Machine-learning estimates, not calculations

compound; theory; remark; result
P63/mmc V2AlC(0001) on Pm-3m YbPd(111); ML-r2SCAN+rVV10; -; work of interfacial separation 3.39 J/m^2
Pnma LaGaO3(100) on R-3m KPrO2(10-14); ML-r2SCAN+rVV10; -; work of interfacial separation 0.92 J/m^2
Fm-3m Li2Se(111) on F-43m InP(111)B; ML-r2SCAN+rVV10; -; work of interfacial separation 0.7 J/m^2
GaP(100)/Sr3Ti2O7(001) interface; ML-r2SCAN+rVV10; -; work of interfacial separation 1.19 J/m^2
GaP(110)/AlInP2(100) [zincblende (110)] interface; ML-r2SCAN+rVV10; -; work of interfacial separation 2.14 J/m^2
Fm-3m Rh(111) on I4/mmm CaO2(001); ML-r2SCAN+rVV10; this method failed a lab check: work of separation; work of interfacial separation 3.78 J/m^2
cubic CdSe(100)/ZnCl2(010) interface; ML-r2SCAN+rVV10; -; work of interfacial separation 0.75 J/m^2
Cr(110)/KCl(001); ML-r2SCAN+rVV10; this method failed a lab check: a work of adhesion's change between two substrates; work of separation (WoS) 0.5 J/m^2
Fm-3m NdS(100) on P63/mmc Co(10-10); ML-r2SCAN+rVV10; -; work of interfacial separation 2.06 J/m^2
LiPd(10-10)/BaSiO3(001) interface; ML-r2SCAN+rVV10; this method failed a lab check: work of separation; work of interfacial separation 0.88 J/m^2
YB4(001)/Ta3Al2C(100) interface; ML-r2SCAN+rVV10; -; work of interfacial separation 4.34 J/m^2
Cu3Au(111)/RuSi(110); ML-r2SCAN+rVV10; this method has passed no lab check, and failed one on pairs that react; work of separation (WoS) 3.03 J/m^2
Sm2O2S(0001)/Al4C3(0001) interface; ML-r2SCAN+rVV10; -; work of interfacial separation 1 J/m^2
R-3m PdCoO2(0001) on P6322 BaAl2O4(0001); ML-r2SCAN+rVV10; this method failed a lab check: work of separation; work of interfacial separation 2.14 J/m^2
Sn(110)/Rb2SnCl6(111) interface; ML-r2SCAN+rVV10; this method failed a lab check: work of separation; work of interfacial separation 0.25 J/m^2
YGa2(11-20)/tetragonal ZrO2(101) interface; ML-r2SCAN+rVV10; this method failed a lab check: work of separation; work of interfacial separation 1.33 J/m^2
Ti3AlN(110)/PtSi(101) interface; ML-r2SCAN+rVV10; -; work of interfacial separation 4.04 J/m^2
Fm-3m LiBr(100) on Fm-3m CdF2(111); ML-r2SCAN+rVV10; -; work of interfacial separation 0.43 J/m^2
CaAg(010)/NdAlO3(01-12) interface; ML-r2SCAN+rVV10; this method failed a lab check: work of separation; work of interfacial separation 1.47 J/m^2
Ti3Se4(10-10)/Ti5Si3(10-10) interface; ML-r2SCAN+rVV10; -; work of interfacial separation 2.62 J/m^2
HfC(100)/Ta(111) interface; ML-r2SCAN+rVV10; -; work of interfacial separation 3.63 J/m^2
PtSn(10-11)/ZrSiO4(100) interface; ML-r2SCAN+rVV10; this method failed a lab check: work of separation; work of interfacial separation 0.74 J/m^2
Ti3AlC(100)/Ba2NF(10-14) interface; ML-r2SCAN+rVV10; this method failed a lab check: work of separation; work of interfacial separation 1.92 J/m^2
AlB2-type YSi2(10-10)/SrF2(110) interface; ML-r2SCAN+rVV10; this method failed a lab check: work of separation; work of interfacial separation 0.29 J/m^2
Zr5Ge3(10-10)/ZnSnAs2(110) interface; ML-r2SCAN+rVV10; this method failed a lab check: work of separation; work of interfacial separation 2.54 J/m^2
AlB2-type YSi2(10-10)/LaH2(110) interface; ML-r2SCAN+rVV10; -; work of interfacial separation 1.38 J/m^2
hexagonal NbN(10-12)/Pt2Si(101) interface; ML-r2SCAN+rVV10; -; work of interfacial separation 3.67 J/m^2
Pd4S(001)/Rb2Te(111) interface; ML-r2SCAN+rVV10; this method failed a lab check: work of separation; work of interfacial separation 1.04 J/m^2
Im-3m W(111) on P6322 Ni3N(0001); ML-r2SCAN+rVV10; -; work of interfacial separation 5.24 J/m^2
NbAu2(10-11)/BeF2(10-10) interface; ML-r2SCAN+rVV10; this method failed a lab check: work of separation; work of interfacial separation 1.04 J/m^2
Cmcm NbB(001) on I4/mmm Na2HgO2(001); ML-r2SCAN+rVV10; this method failed a lab check: work of separation; work of interfacial separation 2.21 J/m^2
Ti2AlN(10-10)/Be(0001) interface; ML-r2SCAN+rVV10; -; work of interfacial separation 2.08 J/m^2